Neural-network predictions for known or invented materials (not simulated directly).

[ML-HSE] Sr2ZrTiO6 (#87): refractive index (RI) = 2.11
[ML-r2SCAN and r2SCAN+rVV10] C10H24CdF2N4Br2 (#2): refractive index (RI) = 1.612
[ML-r2SCAN and r2SCAN+rVV10] RbSmN2 (#166): refractive index (RI) = 2.44
[ML-r²SCAN] RbYCl6 (#148): refractive index (RI) = 1.69